Neural-network predictions (not simulated directly).

ML-r2SCAN+rVV10 run on NiAl(110) on MoO2(100) (tugarinovite structure) (remark: this method failed a lab check) finished: ideal work of separation (W_sep) = 1.62 J m⁻²
ML-r2SCAN+rVV10 run on ruthenium(0001) deposited on tellurium dioxide (101) (paratellurite structure) (remark: this method failed a lab check) finished: ideal work of separation (W_sep) = 1.49 J m⁻²
ML-r2SCAN+rVV10 run on iridium(001) deposited on Ti-terminated pentatitanium trisilicide (101̄1) (Mn5Si3 structure) (remark: this method failed a lab check) finished: ideal work of separation (W_sep) = 5.68 J m⁻²
ML-r2SCAN+rVV10 run on chromium(110) deposited on zinc tungstate (010) (wolframite structure) (remark: this method failed a lab check) finished: ideal work of separation (W_sep) = 1.83 J m⁻²
ML-r2SCAN+rVV10 run on W(110) on GeO2(101) (rutile structure) (remark: this method failed a lab check) finished: ideal work of separation (W_sep) = 3.13 J m⁻²
ML-r2SCAN+rVV10 run on gallium(010) deposited on cobalt monosilicide (110) (FeSi structure) (remark: this method failed a lab check) finished: ideal work of separation (W_sep) = 2.23 J m⁻²
ML-r2SCAN+rVV10 run on titanium(0001) deposited on Zr-terminated zirconium diboride (0001) (aluminium diboride structure) (remark: this method failed a lab check) finished: ideal work of separation (W_sep) = 4.26 J m⁻²
ML-r2SCAN+rVV10 run on Pb(111) on CaSnO3(001) (orthorhombic perovskite structure) (remark: this method failed a lab check) finished: ideal work of separation (W_sep) = 0.73 J m⁻²
ML-r2SCAN+rVV10 run on gallium(010) deposited on B-terminated magnesium diboride (101̄4) (aluminium diboride structure) (remark: this method failed a lab check) finished: ideal work of separation (W_sep) = 1.84 J m⁻²
ML-r2SCAN+rVV10 run on lead(001) deposited on zinc metatitanate (0001) (ilmenite structure) (remark: this method failed a lab check) finished: ideal work of separation (W_sep) = 0.61 J m⁻²
ML-r2SCAN+rVV10 run on tin(100) deposited on tantalum disilicide (112̄1) (C40 structure) (remark: this method failed a lab check) finished: ideal work of separation (W_sep) = 1.79 J m⁻²
ML-r2SCAN+rVV10 run on palladium(111) deposited on Al-terminated aluminum diboride (101̄4) (aluminium diboride structure) (remark: this method failed a lab check) finished: ideal work of separation (W_sep) = 3.88 J m⁻²
ML-r2SCAN+rVV10 run on ruthenium aluminide (110) deposited on cobalt monosilicide (110) (FeSi structure) (remark: this method failed a lab check) finished: ideal work of separation (W_sep) = 3.78 J m⁻²
ML-r2SCAN+rVV10 run on K(110) on Al-ended Ti3AlC2(0001) (312 MAX structure) (remark: this method failed a lab check) finished: ideal work of separation (W_sep) = 0.80 J m⁻²
ML-r2SCAN+rVV10 run on nickel monoaluminide (110) deposited on yttrium fluoride (111) (β-YF3 structure) (remark: this method failed a lab check) finished: ideal work of separation (W_sep) = 0.62 J m⁻²
ML-r2SCAN+rVV10 run on nickel monoaluminide (110) deposited on yttrium hexaboride (111) (calcium hexaboride structure) (remark: this method failed a lab check) finished: ideal work of separation (W_sep) = 1.95 J m⁻²